- Li$_{4}$Mg$_{2}$SnGeTe$_{8}$ (space group I$\bar{4}$): ML-r²SCAN+rVV10 (remark: without LO-TO splitting) ω$_{max}$(Γ) 331 cm-1
- ThGa$_{2}$Mg$_{2}$ (space group I4/mmm): ML-PBEsol + SOC resistivity ρ at 300 K 26 μΩ cm
- Al$_{4}$C$_{3}$(0001) (R$\bar{3}$m) on MnSb(10$\bar{1}$0) (P6$_{3}$/mmc): ML-r²SCAN+rVV10 (remark: this method failed a lab check) W$_{sep}$ 0.5 J/m^2
- Ca$_{2}$GaNbO$_{6}$ (space group Fm$\bar{3}$m), T/K = 300: ML-r2SCAN isotopically pure κ$_{ph}$ 5 W/m-K
- RuIrTaSe$_{6}$ (space group Pmn2$_{1}$), T/K = 300: ML-r²SCAN+rVV10 isotopically pure κ$_{ph}$ 10 W/m-K
- Ta₄TcGa₄ (space group I4/m, No. 87): ML-r²SCAN+rVV10 formation enthalpy -0.3 eV/atom
- CsFe(CN)$_{3}$ (space group Fm$\bar{3}$m): ML-r2SCAN predicted bandgap 3.3 eV
- Fd-3m MgAl2O4(110) on P6322 SrTa4O11(10-12): ML-r²SCAN+rVV10 with HSE06 band edges valence band discontinuity ΔE$_{v}$ (positive if higher in MgAl$_{2}$O$_{4}$) -0.3 eV
- LaCu$_{2}$Ga (space group R$\bar{3}$m): ML-PBEsol + SOC resistivity ρ at 300 K 35 μΩ cm
- GeMnSi$_{2}$O$_{6}$ (space group C2/c): ML-r²SCAN+U and HSE06 electronic contribution to the dielectric constant 3.1
- Ni$_{34}$Zn$_{12}$N$_{11}$ (space group Amm2): ML-r2SCAN bulk elastic modulus 198 GPa
- a-Zr$_{0.51}$Ba$_{0.36}$Al$_{0.13}$O$_{1.58}$: ML-r²SCAN+rVV10 (remark: a learned potential made the glass) mass density ρ$_{m}$ 5.1 g cm⁻³